Machine-learning estimates, not calculations

formula	theory	remark	W<sub>sep</sub> [J/m2]
Fe<sub>3</sub>Si(100) deposited on Al(110)	estimated r²SCAN+rVV10	-	3.7
Ni<sub>2</sub>In<sub>3</sub>(0001) deposited on Hf<sub>3</sub>Te<sub>2</sub>(001)	estimated r²SCAN+rVV10	-	0.6
P4/mbm RbAlF4(001) on I41/a CaMoO4(001)	estimated r²SCAN+rVV10	-	0.2
PbS(111) deposited on cubic C(111)	estimated r²SCAN+rVV10	-	1.1
P3121 GeO2(10-11) on Fm-3m Na2Te(110)	estimated r²SCAN+rVV10	-	1.2
R-3m KBiS2(11-20) on P63mc CdSe(10-10)	estimated r²SCAN+rVV10	-	0.5
ZrN(110)/Al(001) interface	estimated r²SCAN+rVV10	this method has passed no lab check, and failed one on pairs that react	3
P63/mmc Lu(10-10) on P4/nmm LaOCl(001)	estimated r²SCAN+rVV10	this method failed a lab check: work of separation	0.7
NbAs(101) deposited on Rh(111)	estimated r²SCAN+rVV10	-	4.1
P6/mmm NbB2(10-11) on Pm-3m ErMg(110)	estimated r²SCAN+rVV10	-	3
Pr(0001) deposited on monoclinic MoO<sub>2</sub>(100)	estimated r²SCAN+rVV10	-	2.8
Cu<sub>3</sub>Au(111) deposited on YPt<sub>2</sub>(111)	estimated r²SCAN+rVV10	-	3.1
BaNb<sub>7</sub>O<sub>9</sub>(001) deposited on SiC(110) (F-43m)	estimated r²SCAN+rVV10	this method failed a lab check: work of separation	1.9
MgCu<sub>2</sub>(100) deposited on ZrSiSe(001)	estimated r²SCAN+rVV10	-	1.2
Lu(10-10) deposited on hexagonal CdSe(10-10)	estimated r²SCAN+rVV10	this method failed a lab check: work of separation	2.1
AlN(11-20) deposited on Rb<sub>3</sub>AuO(110)	estimated r²SCAN+rVV10	-	0.5
HfGeO<sub>4</sub>(001)/Al(001) interface	estimated r²SCAN+rVV10	this method failed a lab check: a work of adhesion's change between two substrates	1.5
Ru<sub>2</sub>Si(010) deposited on Ti<sub>3</sub>Ge(110)	estimated r²SCAN+rVV10	-	4.1
NiSi<sub>2</sub>(110) deposited on Y<sub>2</sub>BiO<sub>2</sub>(001)	estimated r²SCAN+rVV10	-	2.6
CdF<sub>2</sub>(111)/NiAl(110) interface	estimated r²SCAN+rVV10	this method failed a lab check: a work of adhesion's change between two substrates	1
Pnma ZrPtGe(100) on I-42m Cu2ZnGeSe4(001)	estimated r²SCAN+rVV10	this method failed a lab check: work of separation	2.7
Cmce CoGe2(110) on Pna21 ZnCl2(100)	estimated r²SCAN+rVV10	this method failed a lab check: work of separation	1
I4/mcm TiSb2(101) on I4/mmm Ca4P2O(001)	estimated r²SCAN+rVV10	this method failed a lab check: work of separation	0.9